Predictions of a model fitted to DFT for real and hypothetical materials

1. In2O3(11−20) (corundum structure)/Cu(111) interface: ML-r²SCAN+rVV10 (remark: this method failed a lab check) work of separation W_sep 1.54 J m⁻²